Machine-learning estimates, not calculations

γ′-Cu₃Al(100) covered by TaN(101̄0) [P6̄2m] by ML-predicted r²SCAN+rVV10 -> work of separation W_sep 3.2 J/m²
Pnma PtSi(011) on P-421c Pd4S(110) by ML-predicted r²SCAN+rVV10 -> work of separation W_sep 3.8 J/m²